According to ML-DFT-r2SCAN, tetragonal Y₂Au₃Mg₄Ag (#115) has a reflectance (dip in reflectance) of 44.2 %. According to ML-r2SCAN+rVV10 and r2SCAN, triclinic Pu₂In₄Te₃Se₁₅ (#1) has a largest thickness coupling k2 of 4.73 %. At the ML-DFT-r2SCAN level, monoclinic Al₄Mg (#12) shows an elastic constant (C33) of 116 GPa. At the ML-DFT-r2SCAN level, SrYPd2 (Amm2) shows a lowest plasmon of 8.7 eV. According to ML-r2SCAN+SOC, orthorhombic CdZnTeS (#20) has a conduction spin splitting of 0.0 meV. According to ML-DFT-r2SCAN, YCuAg4W2O12 (I-4) has an estimated least direct gap slope with log volume of -0.47 eV. According to ML-DFT-r2SCAN, orthorhombic K₂TiNbP₃ (#38) has a universal anisotropy index of 2.24. At the ML-DFT-r2SCAN level, tetragonal Ba₂CuO₂F₂ (#139) shows a states at the Fermi level of 0.091 per eV per atom. According to ML-r2SCAN+rVV10, hexagonal RhIn₆As₂ (#189) has an interband ε2 (1.25 eV) of 45.3. According to ML-DFT-r2SCAN, Ca2ScZn3Al4 (P4/mmm) has an absorption of a small sphere in water (400 to 700 nm) of 15.9 μm²/μm³. At the ML-DFT-r2SCAN level, tetragonal Pt₈Al (#139) shows an elastic constant (C11) of 377 GPa. At the ML-DFT-r2SCAN level, orthorhombic Ni₃Pd₄Ga₂ (#22) shows a mean sound speed of 2.50 km/s.